Rough figures, taken from calculations and perturbed at random

| compound | system | theory | remark | result |
|---|---|---|---|---|
| α-Al2O3 | complex of substitutional C on the O sublattice and Ca in place of one Al atom | approximate HSE06 | - | fixed-charge binding energy (q = +1) 2.44 eV |
| polar orthorhombic HfO2 | substitutional Si on the Hf site as a nearest neighbour of Ta occupying one Hf site | approximate HSE06 | the host may rearrange around Si_Hf–Ta_Hf(+3) | complex binding energy, Si_Hf(+1) + Ta_Hf(+1) + h⁺ → Si_Hf–Ta_Hf(+3) -0.35 eV |